Estimates, from a fitted model

Columns: ML-estimated phononic thermal conductivity [W/m·K]; ML-estimated melting point T_m [kelvins]
Sr5Ga2Fe4Sb6P2: 2.08, 1300
B2DyIr3: 11.7, 2500
CuIn0.82Al0.18Te2 [I-42d, #122]: 3.70, 1100
Bi2IrTe: 2.16, 1200
Ti0.867Mn1.463Sb0.8Si0.2: 4.71, 1500
Eu4O12Ru3: 3.75, 1900
AlNbRh2: 7.3, 2000
Ge6PdRu: 2.30, 1000
As2Dy6Ni: 3.64, 1600
Ge0.9118Sn0.0582Ti0.02Bi0.02Te: 1.11, 800
Cs2Ti2Te9: 0.72, 910
PdTe3: 2.72, 920
GeSbTe3: 0.75, 780
La0.89Fe4Sb11.5392O0.4808 [Im-3, #204]: 1.48, 1200
ScGeBi3Te7 [P-3m1]: 0.56, 950
Mg1.5Ni12.5P7 [P-6, #174]: 3.11, 1400
La0.9Se0.1Hg2: 1.11, 1200
NaSiScS4: 2.20, 1200
H12S2Se12Zn: 0.97, 420
Mg2Se2Yb: 3.56, 1700
Ce0.91Fe3.8Ru0.2Sb11.97: 1.47, 1200
HgK2SnTe4: 0.402, 920
Ag2HgSnTe4 [I-42m, #121]: 0.52, 840
AgCd2GaTe4: 1.64, 1100
Li2.88As0.7Te0.12: 1.79, 1300
GdNiSb: 4.33, 1700
AgEuGe: 1.89, 1300
BiLiSe2: 0.89, 1100
Ba0.882Ca0.098Fe4Sb12.08: 1.82, 1200
BiInMg2S5 [Cmc2_1, #36]: 1.62, 1200
LiSe: 1.26, 900
MgPd2Sb2Ti: 3.20, 1300